Estimates for ideal, clean interfaces

## cubic ZrRh3 (100) on a pyrite-type PdAs2 (100) substrate
surrogate r2SCAN+rVV10 results
work of separation: 3.3 J/m²

## R32 Ni3S2(21-31) on C2/m Hf2Te(001)
surrogate r2SCAN+rVV10 results
work of separation: 1.2 J/m²

## tetragonal V3B2 (110) on a monoclinic ZrTe3 (001) substrate
surrogate r2SCAN+rVV10 results
work of separation: 2.6 J/m²

## B2 TiTc (110) on a cubic PbSe (100) substrate
surrogate r2SCAN+rVV10 results
remark: this method failed a lab check: work of separation
work of separation: 2.4 J/m²

## cubic BaF2 (111) on a rhombohedral RbSmSe2 (0001) substrate
surrogate r2SCAN+rVV10 results
work of separation: 0.2 J/m²

## perovskite Ti3AlC (100) on a monoclinic CoGe (001) substrate
surrogate r2SCAN+rVV10 results
work of separation: 3.8 J/m²

## WC-type MoP (0001) on an orthorhombic Ca2SnO4 (010) substrate
surrogate r2SCAN+rVV10 results
remark: this method failed a lab check: work of separation
work of separation: 3.7 J/m²

## R-3m CuCrO2(1-102) on F-43m AlAs(110)
surrogate r2SCAN+rVV10 results
work of separation: 0.9 J/m²

## cubic TiRu (100) on a rock-salt InTe (100) substrate
surrogate r2SCAN+rVV10 results
work of separation: 2.8 J/m²

## P63/mmc AuSn(10-11) on Pnma Ca2Ge(100)
surrogate r2SCAN+rVV10 results
remark: this method failed a lab check: work of separation
work of separation: 1.7 J/m²

## rhombohedral RbDyO2 (0001) on a rhombohedral CsGeI3 (11-20) substrate
surrogate r2SCAN+rVV10 results
work of separation: 0.3 J/m²

## I4/mmm RbAgO(110) on Pnma GeSe(001)
surrogate r2SCAN+rVV10 results
work of separation: 0.4 J/m²

## cubic HfB12 (100) on a hexagonal CdSe (11-20) substrate
surrogate r2SCAN+rVV10 results
remark: this method failed a lab check: work of separation
work of separation: 1.1 J/m²

## cubic Ni3Ge (110) on a fcc Rh (111) substrate
surrogate r2SCAN+rVV10 results
work of separation: 4.4 J/m²

## Fm-3m Ir(111) on R-3m B6As(0001)
surrogate r2SCAN+rVV10 results
remark: this method failed a lab check: work of separation
work of separation: 4 J/m²

## Pm-3m SrMg(100) on Pnma LaYO3(100)
surrogate r2SCAN+rVV10 results
remark: this method failed a lab check: work of separation
work of separation: 1.1 J/m²

## P63/mmc C(0001) on Pm-3m YAg(110)
surrogate r2SCAN+rVV10 results
work of separation: 0.8 J/m²

## hexagonal NbAu2 (11-20) on a Ruddlesden-Popper Ca3Ti2O7 (100) substrate
surrogate r2SCAN+rVV10 results
remark: this method failed a lab check: work of separation
work of separation: 1.5 J/m²

## cubic Pd3Sn (100) on a monoclinic CuAl (001) substrate
surrogate r2SCAN+rVV10 results
work of separation: 4.6 J/m²

## cubic Li2Se (110) on a tetragonal CuGaS2 (110) substrate
surrogate r2SCAN+rVV10 results
work of separation: 0.6 J/m²

## δ-NbN (100) on a tetragonal Ti5Te4 (100) substrate
surrogate r2SCAN+rVV10 results
work of separation: 0.6 J/m²

## hcp Os (0001) on a chalcopyrite CaGeN2 (001) substrate
surrogate r2SCAN+rVV10 results
remark: this method failed a lab check: work of separation
work of separation: 2.9 J/m²

## cubic AlAs (110) on a rhombohedral RbNdSe2 (10-11) substrate
surrogate r2SCAN+rVV10 results
work of separation: 0.4 J/m²

## rutile RuO2 (101) on an α-B6O (10-11) substrate
surrogate r2SCAN+rVV10 results
remark: this method failed a lab check: work of separation
work of separation: 3.9 J/m²